Crystal  Symmetry  Case  Functional  Remark  Result
Na3TiFeF9  Pm, no. 6  -  ML-r2SCAN+U  -  enthalpy of formation -3.2 eV/atom
amorphous Ta2O5/Y2O3-doped SiO2 (4.8 mol% Ta2O5 and 2.1 mol% Y2O3)  -  -  ML-r2SCAN  a learned potential made the glass  formation energy per atom -3.0 eV/atom
amorphous Ti49Nb32La19 oxide  -  -  ML-r2SCAN  a learned potential made the glass  static relative permittivity ε_r 28
V3Rh on an InAlAs2(001) substrate  -  -  ML-r2SCAN with HSE06 band edges  this method failed a lab check  Schottky barrier height for electrons 0.6 eV
Rh(111) on In2O3(01−12) (corundum structure)  -  -  ML-r2SCAN+rVV10  this method failed a lab check  interfacial work of separation 2.1 J m-2
NiAu5(001) surface  I4/mcm, no. 140  -  ML-r2SCAN  -  work function Φ 5.1 eV
Mn6Te6Ir4C9(11-20) surface  R3m, no. 160  -  ML-r2SCAN  -  surface energy σ 1.1 J m-2
Hf4V2Cr9C11  P-4m2, no. 115  -  ML-r2SCAN  -  estimated bandgap 0.0 eV
C11H21N2O5P  P21, no. 4  -  ML-r2SCAN+rVV10  -  effective mass of a hole (m*_h) 12 m_e
TbSn31Bi5As21  Cm, no. 8  -  ML-r2SCAN+rVV10  4f levels left out  estimated bandgap 0.0 eV
magnesium cyanamide  P4122, no. 91  -  ML-r2SCAN  -  estimated bandgap 4.4 eV
GeSbTe  P-3m1, no. 164  -  ML-r2SCAN+rVV10  -  shear modulus μ 20 GPa
InBN2  Pmma, no. 51  -  ML-r2SCAN  -  static dielectric constant κ 11
Au2WC3  Pbam, no. 55  -  ML-r2SCAN  -  plasma frequency ω_p 3.6 eV
Al4BiAs3  P-43m  As vacancy, in the growth that favours it most  ML-r2SCAN+rVV10 with HSE06 band edges  further charges may be stable  E_form (E_F at midgap) 2.7 eV
Ca4Pd3Pt  P4/mmm, no. 123  point defect V_Pd (q = 0), μ_Pd at the Pd-rich limit  ML-r2SCAN  -  E_form 0.9 eV
amorphous W61Ir31Au8  -  -  ML-r2SCAN  a learned potential made the glass; the modulus is about 15% above a fully relaxed glass's  E-modulus 205 GPa
PuSn9O20  P2/c, no. 13  -  ML-r2SCAN+rVV10  -  estimated bandgap 1.2 eV
TlCoSe2(01-13) surface  P-3m1, no. 164  -  ML-r2SCAN  -  surface energy σ 0.3 J m-2
MnCoNiZn  F-43m  (100) surface  ML-r2SCAN  -  surface energy σ 2.2 J m-2
H4CNCl2  Pmn21, no. 31  -  ML-r2SCAN+rVV10  -  CBM effective mass 2.6 m_e
NdEr3S6  P21/m, no. 11  point defect Mg_Er  ML-HSE06  further charges may be stable; 4f levels left out  (-1/0) CTL above the VBM 0.1 eV
NP3(001) surface  I-42d, no. 122  -  ML-r2SCAN+rVV10  -  surface energy σ 0.3 J m-2
amorphous W76Si24  -  -  ML-r2SCAN  a learned potential made the glass  material density 15.9 g/cm^3